A fitted model's guesses for real and hypothetical materials (not calculations)

ML-r2SCAN+rVV10 run on GaIrCl6 [C2] finished: cohesive energy per atom with spin-orbit coupling (SOC) = 3.33 eV/atom
ML-r2SCAN+rVV10 run on Cs3BAs2 [Ibam] finished: cohesive energy per atom with spin-orbit coupling (SOC) = 2.95 eV/atom